Machine-learning estimates for materials that may not exist

ML-r2SCAN shifted to the HSE06 gap run on Ga2MgRhO6 (space group R3, #146) finished: direct optical absorption coefficient α at λ = 589 nm = 17.2 per μm
ML-r2SCAN shifted to the HSE06 gap run on CuCrSnS4 (space group Imma, #74) finished: direct optical absorption coefficient α at λ = 589 nm = 8.7 per μm
ML-r2SCAN shifted to the HSE06 gap run on K4Rb4Zr2SiPo10 (space group P-1, #2) finished: direct optical absorption coefficient α at λ = 589 nm = 11.2 per μm
ML-r2SCAN shifted to the HSE06 gap run on Tl2PuB2O7 (space group C2/c, #15) finished: direct optical absorption coefficient α at λ = 589 nm = 0.0 per μm
ML-r2SCAN+U shifted to the HSE06 gap run on BeNiGe2O6 (space group C2/c) finished: direct optical absorption coefficient α at λ = 589 nm = 0.0 per μm
ML-r2SCAN+rVV10 shifted to the HSE06 gap run on Mg2SBr2 (space group R-3m, #166) finished: direct optical absorption coefficient α at λ = 589 nm = 0.0 per μm
ML-r2SCAN+U shifted to the HSE06 gap run on Sr2LaBiO6 (space group P21/c) finished: direct optical absorption coefficient α at λ = 589 nm = 0.0 per μm
ML-r2SCAN+U shifted to the HSE06 gap run on Hf3SO8 (space group P1) finished: direct optical absorption coefficient α at λ = 589 nm = 0.0 per μm
ML-r2SCAN shifted to the HSE06 gap run on Ba6V2As2PbO18 (space group P-1, #2) finished: direct optical absorption coefficient α at λ = 589 nm = 0.0 per μm
ML-r2SCAN shifted to the HSE06 gap run on Ba2TiO5 (space group I4mm, #107) finished: direct optical absorption coefficient α at λ = 589 nm = 0.0 per μm
ML-r2SCAN+U shifted to the HSE06 gap run on Ba3NiTa2O9 (space group P-3m1) finished: direct optical absorption coefficient α at λ = 589 nm = 0.0 per μm
ML-r2SCAN+rVV10 shifted to the HSE06 gap run on ScPS4 (space group P21/c) finished: direct optical absorption coefficient α at λ = 589 nm = 0.0 per μm